* Sc6Pd5Ir [Immm]: ML-r²SCAN estimated band gap with spin-orbit coupling 0.00 eV
* Zn16PdGe15O48 [R3]: ML-HSE06 estimated band gap with spin-orbit coupling 3.36 eV